Estimates for ideal, clean interfaces

Within estimated r2SCAN+rVV10, Ti5Si3(0001) on Cr2AlC(0001) is found to have a work of separation of 5 J/m².
Ti2N(111) on CuAu(001) was studied in estimated r2SCAN+rVV10, where its work of separation equals 3.7 J/m².
NbPd3(112) on Pt(110) was studied in estimated r2SCAN+rVV10, where its work of separation equals 4.4 J/m².
Within estimated r2SCAN+rVV10, YSF(10-10) on tetragonal BaTiO3(100) is found to have a work of separation of 0.5 J/m².
Ir(111) in contact with CoSi(001) was studied in estimated r2SCAN+rVV10 (remark: this method has passed no lab check, and failed one on pairs that react), where its work of separation equals 4.1 J/m².
Within estimated r2SCAN+rVV10, TiSi2(010) [Cmcm] on SrGd2O4(001) (remark: this method failed a lab check: work of separation) is found to have a work of separation of 2.2 J/m².
Within estimated r2SCAN+rVV10, Er(0001) on Na(110) is found to have a work of separation of 1 J/m².
Within estimated r2SCAN+rVV10, Gd2BiO2(103) on CaMg2N2(0001) (remark: this method failed a lab check: work of separation) is found to have a work of separation of 0.9 J/m².
NbAs(001) on SrAg5(0001) was studied in estimated r2SCAN+rVV10, where its work of separation equals 2.7 J/m².
Ta2AlC(0001) on Co2AlSi2(0001) was studied in estimated r2SCAN+rVV10, where its work of separation equals 4.8 J/m².
VH2(111) on Li2S(111) was studied in estimated r2SCAN+rVV10 (remark: this method failed a lab check: work of separation), where its work of separation equals 0.4 J/m².
NiAl(111) on InS(010) was studied in estimated r2SCAN+rVV10 (remark: this method failed a lab check: work of separation), where its work of separation equals 2.1 J/m².